# Properties predicted by machine learning for materials that may not exist (not calculations)

When Au$_3$In on AlAs (110) is calculated with ML-DFT-r2SCAN, the energy per unit interface area is 0.5 J/m².

When NiSb on Si (100), with interfacial N is calculated with ML-DFT-r2SCAN, the energy per unit interface area is 0.6 J/m².

We ran ML-DFT-r2SCAN on NiSb$_2$ on BeTe (110) and found that its energy per unit interface area is 0.9 J/m².

When ZrMo$_2$ on Si (110), with interfacial As is calculated with ML-DFT-r2SCAN, the energy per unit interface area is -0.1 J/m².

When Ta$_2$AlC on O-terminated diamond (111) is calculated with ML-DFT-r2SCAN, the energy per unit interface area is -5.5 J/m².

When ZrGa$_2$ on Cd$_2$SeTe (001) is calculated with ML-DFT-r2SCAN, the energy per unit interface area is 0.4 J/m².

When Hf$_2$Ni on InGaP$_2$ (110) is calculated with ML-DFT-r2SCAN, the energy per unit interface area is -0.5 J/m².

We ran ML-DFT-r2SCAN on Pb on AlAs (001) and found that its energy per unit interface area is 0.7 J/m².

We ran ML-DFT-r2SCAN on WSi2 on BAs(001) and found that its energy per unit interface area is 1.9 J/m².

We ran ML-DFT-r2SCAN on V on AlN(0001) and found that its energy per unit interface area is 2.1 J/m².

When Sc3In on GaN(10-10) is calculated with ML-DFT-r2SCAN, the energy per unit interface area is -2.7 J/m².

When TiSe on AlP (001) is calculated with ML-DFT-r2SCAN, the energy per unit interface area is 0.9 J/m².

We ran ML-DFT-r2SCAN on TiB$_2$ on Ga$_2$AsP (110) and found that its energy per unit interface area is 2.0 J/m².

We ran ML-DFT-r2SCAN on MoB on Si (110) and found that its energy per unit interface area is 1.4 J/m².

When Ta$_2$Co on CdTe (110) is calculated with ML-DFT-r2SCAN, the energy per unit interface area is 1.1 J/m².

When CaAg on BeTe (001) is calculated with ML-DFT-r2SCAN, the energy per unit interface area is -1.4 J/m².

When La4Rh3 on ZnO(000-1) is calculated with ML-DFT-r2SCAN, the energy per unit interface area is -3.9 J/m².

We ran ML-DFT-r2SCAN on V$_3$B$_2$ on Cd$_2$SeTe (001) and found that its energy per unit interface area is 1.5 J/m².

We ran ML-DFT-r2SCAN on ScAu on 3C-SiC(110) and found that its energy per unit interface area is 1.7 J/m².

We ran ML-DFT-r2SCAN on Pd on Si (110) and found that its energy per unit interface area is -4.2 J/m².

We ran ML-DFT-r2SCAN on Pd$_3$B on ZnSe (001) and found that its energy per unit interface area is 0.9 J/m².

We ran ML-DFT-r2SCAN on MgCu$_2$ on ZnO (0001) and found that its energy per unit interface area is -2.6 J/m².

When Pd$_2$Si on β-Ga$_2$O$_3$ ($\bar{2}$01) is calculated with ML-DFT-r2SCAN, the energy per unit interface area is 0.4 J/m².

We ran ML-DFT-r2SCAN on Sc5Sn3 on InAs(110) and found that its energy per unit interface area is -0.9 J/m².